* amorphous Sr59Ge41 oxide: ML-DFT (r2SCAN) (remark: a learned potential made the glass) static dielectric constant 11
* Hf5CuSb3 (P63/mcm, #193): ML-r²SCAN+rVV10 bulk modulus 137 GPa
* VRh3/F-terminated diamond(111): ML-r²SCAN with HSE06 band edges (remark: this method failed a lab check) electron barrier 0.9 eV
* BaNiH3 (C2, #5): ML-DD-r²SCANH with spin-orbit coupling predicted band gap 1.3 eV
* GdSi2/H-terminated diamond(110): ML-r²SCAN with HSE06 band edges (remark: this method failed a lab check; 4f levels left out) electron barrier 4.3 eV
* amorphous AlTaOx (Al:Ta = 94:6): ML-r²SCAN with HSE06's shift (remark: a learned potential made the glass; this method failed a lab check) predicted Tauc gap 5.5 eV
* Fe5B2Sb (I4/mcm), neutral Fe vacancy, Fe-rich: ML-DFT (r2SCAN) formation energy 0.8 eV
* La2BaO3F2 (110) surface (Cccm, #66), from the bulk band edges: ML-hybrid DFT (HSE06) ionization energy 5.3 eV
* Fe(110) on Mg2SiO4(100) (olivine structure): ML-r²SCAN+rVV10 with HSE06 band edges electron barrier 3.1 eV
* Sn on Ga2AsSb(001): ML-DFT (r2SCAN) interface energy 0.3 J/m²
* Mn2RhGa (F-43m), (110) surface: ML-r²SCAN+rVV10 work function 4.6 eV
* BiRhSe (P213, #198), chlorine substituting for selenium: ML-DD-RSH-CAM (remark: further charges may be stable) transition level above valence band (+1/0) 0.6 eV
* GaAs1−xPx (x = 0.875)/Ge heterostructure, coherently strained to (110)-oriented GaAs: ML-HSE06 + SOC (remark: this method failed a lab check) electron barrier from the first layer into the second -0.1 eV
* K3Rb(O2)3 (R-3c, #167): ML-r²SCAN+rVV10 predicted band gap 0.0 eV
* film of Ta2C(0001) (P-3m1) on VP(10-10) (P63/mmc): ML-r²SCAN+rVV10 (remark: this method failed a lab check) work of separation 4.2 J/m²
* Zn2Se3 (01-18) surface (R-3m, #166): ML-r²SCAN+rVV10 surface energy 0.3 J/m2
* ZnTe/In0.5625Al0.4375As on GaSb(001): ML-HSE06 + SOC (remark: this method failed a lab check) electron barrier from the first layer into the second -1.0 eV
* amorphous Co–Al–Si–B (55 at.% Co, 25 at.% Al, 9 at.% Si and 11 at.% B): ML-DFT (r2SCAN) (remark: a learned potential made the glass) formation energy -0.2 eV/atom
* Hf4S5 (Pca21): ML-hybrid DFT (HSE06) predicted band gap 0.0 eV
* Cs2PaBr5F (I4mm): ML-r²SCAN+rVV10 hole mass 48 m_e
* Co2FeAl(100) (Fm-3m) on an YSF(0001) (P63/mmc) substrate, coincidence cell 3: ML-r²SCAN+rVV10 with HSE06 band edges (remark: this method failed a lab check) electron barrier 1.0 eV
* film of TiGe2(111) (Fddd) on Fe4N(100) (Pm-3m): ML-r²SCAN+rVV10 (remark: this method failed a lab check) work of separation 3.2 J/m²
* Ho2Rh3Ge5 (041) surface (Cmc21, #36): ML-DFT (r2SCAN) surface energy 1.3 J/m2
* Th2SiC (P63/mmc, #194): ML-hybrid DFT (HSE06) predicted band gap 0.0 eV
* AgInSe2 (I-42d), neutral In vacancy, In-rich: ML-r²SCAN+rVV10 formation energy 3.9 eV
* CuZn3AlS5 (C2, #5), neutral copper vacancy, under copper-rich conditions: ML-DFT (r2SCAN) formation energy 0.9 eV
* BaLa2S4 (I-42d, #122): ML-r²SCAN+rVV10 bulk modulus 66 GPa
* AcTh2GeN5 (I4/mcm, #140): ML-DFT (r2SCAN) formation energy -1.4 eV/atom
* SrYNiIrO6 (C2, #5): ML-r²SCAN+U plasma frequency 0.6 eV
* C8H11Br2O2BPd (P-1, #2): ML-r²SCAN+rVV10 mean electron effective mass 7 m_e
* amorphous Si0.51Al0.44Ti0.05Ox: ML-hybrid DFT (HSE06) (remark: a learned potential made the glass) predicted gap with tail states 4.7 eV
* LaHfCoP2 (I-4m2): ML-DFT (r2SCAN) plasma frequency 2.1 eV